crystal	space group	theory	result
ZrGe/ZnO(000-1) interface	-	ML-r²SCAN	energy per unit interface area -2.8 J/m²
Cu3In	P63/mmc	ML-r²SCAN, quasi-harmonic to first order	r2SCAN-calculated average linear thermal expansivity at T = 300 K 18 ×10⁻⁶ K⁻¹